formula	space group	case	theory	result
monoclinic B2O7Si2	Cm	-	ML-r²SCAN	isotopically pure average lattice thermal conductivity at room temperature (r2SCAN, BTE) 3.22 W/(m·K)
tetragonal ClCrCu6O8	P4/m	T/K = 300	ML-r2SCAN+U	isotopically pure κph 7.9 W/(m·K)
monoclinic BaSe6Si4Sr7	P2_1/m	temperature: 300	ML-r²SCAN	isotopically pure average lattice thermal conductivity at room temperature (r2SCAN, BTE) 2.34 W/(m·K)
monoclinic strontium fluoride	C2/m	T/K = 300	ML-r2SCAN+rVV10	isotopically pure κph 4.8 W/(m·K)
triclinic C21H16NOP	P-1	T/K = 300	ML-r²SCAN	isotopically pure κph 1.51 W/(m·K)
monoclinic EuGe2H3O3	P2	-	ML-r²SCAN	isotopically pure average lattice thermal conductivity at room temperature (r2SCAN, BTE) 2.23 W/(m·K)
AgSbS2	Pna21	at 300 K	ML-r²SCAN	isotopically pure κph 0.58 W/(m·K)
CaB3N4H	P21/c	temperature: 300	ML-r2SCAN+rVV10	isotopically pure average lattice thermal conductivity at room temperature (r2SCAN, BTE) 6.5 W/(m·K)